Surrogate-model predictions

Crystal & System & Method & Binding energy (positive if they attract) (Lu_Hf(-1) + Cr_i(-2) → Lu_Hf–Cr_i(-3)) [eV] \\
\hline
baddeleyite-type HfO2 & Lu on Hf's site next to interstitial Cr & ML-estimated HSE06 & -0.22 \\